MgAl2H18C14(01-2) surface (P1)
functional: ML-r2SCAN+rVV10
E_vac − E_VBM: 4.56 eV

Mg2NbN3(101) surface (P42/mnm)
functional: ML-r2SCAN
E_vac − E_VBM: 4.60 eV